Estimates, from a fitted model

For each compound: ML-estimated bandgap [electronvolts]; ML-estimated shear modulus [gigapascals]; ML-estimated bulk modulus B [GPa]
CoBr0.8I2.2: 1.95 7.5 14.4
NaBe0.8Zn0.2PO4: 7.01 42 73
Na2PtS2: 1.52 17 43.5
AgAlP2S6: 2.83 17 33.1
Dy0.04Gd2.96NiGaS7: 1.97 33 70
Cl2CuLi2O4S: 2.90 16 30.2
BaAg2Sn0.94Ge0.06Se4: 1.40 14 34.9
Nb3O11ScSe: 3.56 44 84
Ag6AsSe4.99S0.01Br: 1.04 12 41.0
Gd0.9Sc1.1Se3: 1.20 33 69
Ba4.95Sr0.05Re3BrO15 (P6_3cm, no. 185): 2.85 25 54
Al2Ag2NiAu2O8: 1.86 54 153
CaCu3Zr4S12: 1.03 31 81
Ag7InSe2Te3: 0.59 13 46.2
Tl4Cd0.9Pt0.1I6: 2.59 7.6 15.9
Mn0.75Pb0.25O2: 1.18 90 181
K2La2Se9Sb2: 1.48 14 26.0
B2Li4NiO6: 4.15 44 72
LiSb(SeO4)2: 4.09 24 35.9
In1.91Sn0.09O3: 3.66 63 175
Sn0.9As0.1S (Pnma, no. 62): 1.14 18 29.6
CoGeSe7Zn4: 1.84 24 54
Cmcm CdSi2O5: 5.34 71 169
Zn0.99Cu0.01O: 3.25 44 141
AuI5O15Rb2: 2.64 14 26.5
LaSc2O5: 5.55 80 162
Mo0.8W0.2S2: 1.97 41 54
Li1.5Ag1.5O: 1.66 28 69
Sn2SbSe0.07S1.93I3: 1.60 10 19.9
I4/m Sr2Ni0.9Mg0.1WO6: 3.18 67 153
Tb0.4Pr0.6H3: 2.25 48 74
LiO2Sm: 5.35 54 106